Machine-learning estimates for possibly hypothetical materials.

Formula	Space group	System	Method	Result
orthorhombic CuIn$_3$Sb$_2$Te$_2$(011) surface	Cmm2, #35	-	ML-r²SCAN+rVV10	surface energy γ 0.51 J m-2
HfTiFeIr	F-43m	(110) surface	ML-r2SCAN	E$_{vac}$ − E$_F$ 4.28 eV
K2PrCl5	Pnma, orthorhombic	-	ML-r²SCAN+rVV10	average electron effective mass 3.2 m_e
InCoI3	P21/c	(10-1) surface	ML-r²SCAN+rVV10	surface energy γ 0.16 J m-2
orthorhombic Ba$_2$Ag$_5$Ga$_5$	Fmm2, #42	-	ML-r2SCAN	K$_0$ 60 GPa
glassy Si$_{0.32}$P$_{0.17}$Te$_{0.23}$S$_{0.28}$	-	-	an ML model of a learned potential	specific mass 2.92 g/cm³
tetragonal CaCu$_4$Au$_3$	P4/mmm, #123	-	ML-r2SCAN	shear modulus G 25.5 GPa
monoclinic Mg$_3$Ti$_2$N$_4$(001) surface	C2/m, #12	-	ML-r2SCAN	E$_{vac}$ − E$_F$ 3.27 eV
rhombohedral Sr$_3$Ni$_4$GeF$_{24}$	R-3, #148	-	ML-r2SCAN	E$_{form}$ -2.67 eV/atom
cubic Ni$_3$ZnO$_4$	Pm-3m, #221	-	ML-HSE06 with spin-orbit coupling where it matters, over all directions	average electron effective mass 0.35 m_e
tetragonal PZT 25/75 (Pb$_4$ZrTi$_3$O$_{12}$)	I4mm, #107	(110)-oriented surface	ML-r2SCAN	surface energy γ 0.97 J m-2
tetragonal Y$_3$Si$_2$	P4/mbm, #127	-	ML-r2SCAN	predicted E$_g$ 0.00 eV